Crystal, Method, Valence band offset ΔE_v (positive if lower in the substrate) [eV]
AlPO4(0001) [P3_121]/CaBr2(110) [Pnnm] heterostructure, ML-r2SCAN+rVV10 with HSE06 band edges, -1.77
NaBr(100) [Fm-3m]/InSe(0001) [P-6m2] heterostructure, ML-r2SCAN+rVV10 with HSE06 band edges, -1.26